Learned estimates of DFT results for materials that may not exist (not simulated directly):

Compound & Symmetry & Case & Method & Remark & Result \\
\hline
SnTaS2 & P63/mmc & (10-12) surface & ML-r2SCAN meta-GGA & - & surface formation energy 0.9 J m-2 \\
trigonal Hf$_6$Cr$_2$PbO$_4$ & No. 164 & - & ML-r2SCAN meta-GGA & - & enthalpy of formation -1.7 eV/atom \\
cubic LiFe$_3$ & No. 225 & - & ML-r2SCAN meta-GGA & - & predicted energy band gap 0.0 eV \\
tetragonal Mg$_5$Sb$_2$Te$_7$S & No. 115 & - & ML-DD-RSH-CAM with spin-orbit coupling & - & predicted energy band gap 0.8 eV \\
copper in rhodium at 450 K & - & - & ML-r2SCAN meta-GGA & - & GB segregation free energy -0.2 eV \\
rhombohedral ThVN$_3$ & No. 161 & nitrogen self-interstitial & ML-r2SCAN+rVV10 with HSE06 band edges & further charges may be stable & ε(0/−) − E$_v$ 1.3 eV \\
non-crystalline SnO$_2$-SiO$_2$-Al$_2$O$_3$-Ga$_2$O$_3$ (molar ratio 49.1:28.2:12.9:9.8) & - & - & ML-r2SCAN+rVV10 & a learned potential made the glass & Young's modulus of elasticity 111 GPa \\
spinel-type ZnAl$_2$O$_4$(001)–Sb(0001) interface & - & - & ML-r2SCAN+rVV10 & this method failed a lab check & separation work 0.4 J m-2 \\
Cs3Pa3Bi2P2Se15 & R-3 & - & ML-HSE06+D3 & - & enthalpy of formation -1.0 eV/atom \\
Cr3 K3 O8 Ti1 & R3̄m & K/Ti site exchange, charge: 0 & ML-r2SCAN+rVV10 & - & close anti-site pair energy 5.0 eV \\
Mg₂HgMoN₄ & I4̄2m & at 300 kelvin & ML-r2SCAN meta-GGA & - & isotopically pure κ$_{ph}$ 11 W/m-K \\
trigonal Sc$_3$AsO$_6$ & No. 164 & chlorine dopant on an oxygen site & ML-r2SCAN with HSE06 band edges & further charges may be stable & ε(+/0) − E$_v$ 2.4 eV \\